# ML estimates for possibly hypothetical materials (not calculations)

the yttrium gallium sulfide YGaS3 (space group R3m) (at 300 K) was studied in ML-r2SCAN+rVV10, where its frequency below which phonons contribute 50% of κL equals 58 cm⁻¹. YInTa2O8 (space group I-4m2) (at 300 K) was studied in ML-DFT (r2SCAN), where its frequency below which phonons contribute 50% of κL equals 69 cm⁻¹. GdGaSi2O7 (space group R-3) (at 300 K) was studied in ML-DFT (r2SCAN), where its frequency below which phonons contribute 50% of κL equals 66 cm⁻¹. Li3GaH4 (space group Cmcm) (at 300 K) was studied in ML-DFT (r2SCAN), where its frequency below which phonons contribute 50% of κL equals 63 cm⁻¹. BaIn2GeS6 (space group P1) (at 300 K) was studied in ML-DFT (r2SCAN), where its frequency below which phonons contribute 50% of κL equals 26 cm⁻¹. the magnesium hafnium nitride MgHfN2 (space group I41/amd) (at 300 K) was studied in ML-DFT (r2SCAN), where its frequency below which phonons contribute 50% of κL equals 60 cm⁻¹. Within ML-DFT (r2SCAN), Y(SeO3)F (space group P-1) (at 300 K) is found to have a frequency below which phonons contribute 50% of κL of 49 cm⁻¹. ScGaF6 (space group R-3) (at 300 K) was studied in ML-r2SCAN+U, where its frequency below which phonons contribute 50% of κL equals 77 cm⁻¹. Within ML-DFT (r2SCAN), the copper manganese gallium sulfide CuMn2GaS4 (space group I-42m) (at 300 K) is found to have a frequency below which phonons contribute 50% of κL of 38 cm⁻¹. Rb2HfSi3O9 (space group P63/m) (at 300 K) was studied in ML-DFT (r2SCAN), where its frequency below which phonons contribute 50% of κL equals 48 cm⁻¹. the potassium zinc sulfide K2ZnS2 (space group Ibam) (at 300 K) was studied in ML-r2SCAN+rVV10, where its frequency below which phonons contribute 50% of κL equals 42 cm⁻¹. YbBi2O4Br (space group P4/mmm) (at 300 K) was studied in ML-DFT (r2SCAN), where its frequency below which phonons contribute 50% of κL equals 60 cm⁻¹. the plutonium nickel oxide Pu2NiO6 (space group P42/mnm) (at 300 K) was studied in ML-r2SCAN+U, where its frequency below which phonons contribute 50% of κL equals 57 cm⁻¹. Within ML-r2SCAN+rVV10, ZnInGaTe2Se2 (space group P1) (at 300 K) is found to have a frequency below which phonons contribute 50% of κL of 33 cm⁻¹. ordered Hf0.25Ti0.75O2 (space group R-3m) (at 300 K) was studied in ML-r2SCAN+rVV10, where its frequency below which phonons contribute 50% of κL equals 74 cm⁻¹. Within ML-DFT (r2SCAN), Sr3Ge2O7 (space group Cmc21) (at 300 K) is found to have a frequency below which phonons contribute 50% of κL of 62 cm⁻¹. SrCeMnCrO6 (space group Pc) (at 300 K) was studied in ML-r2SCAN+U, where its frequency below which phonons contribute 50% of κL equals 62 cm⁻¹. Within ML-DFT (r2SCAN), the samarium technetium oxide Sm2Tc2O7 (space group Fd-3m) (at 300 K) is found to have a frequency below which phonons contribute 50% of κL of 52 cm⁻¹. the thulium magnesium bismuth oxide TmMgBi5O10 (space group Ibam) (at 300 K) was studied in ML-DFT (r2SCAN), where its frequency below which phonons contribute 50% of κL equals 37 cm⁻¹. Within ML-DFT (r2SCAN), Sr2Pt3O8 (space group R-3m) (at 300 K) is found to have a frequency below which phonons contribute 50% of κL of 61 cm⁻¹. Rb2Cd5As4 (space group Cmcm) (at 300 K) was studied in ML-DFT (r2SCAN), where its frequency below which phonons contribute 50% of κL equals 23 cm⁻¹. Within ML-r2SCAN+rVV10, NiInYTe2Se2 (space group P1) (at 300 K) is found to have a frequency below which phonons contribute 50% of κL of 29 cm⁻¹. Sr2P2O4Se (space group Pnma) (at 300 K) was studied in ML-DFT (r2SCAN), where its frequency below which phonons contribute 50% of κL equals 47 cm⁻¹. the neodymium ytterbium oxide NdYbO3 (space group Cmcm) (at 300 K) was studied in ML-DFT (r2SCAN), where its frequency below which phonons contribute 50% of κL equals 57 cm⁻¹.